Estimated by a model fitted to DFT

At the ML-predicted HSE06 hybrid DFT level, interstitial N (N_i) diffusion in SiC (silicon carbide) (F-43m, no. 216) (3C, q=+3) shows a migration barrier of 2.49 eV.